Output of a DFT surrogate for possibly hypothetical materials (not simulated directly)

ML-DFT-r2SCAN predicts that La13YAl2Cr2O30 in R3m, no. 160 has a K_0 of 111 GPa.
ML-DFT-r2SCAN gives PoSe3 in P21/m, no. 11 a K_0 of 15.9 GPa.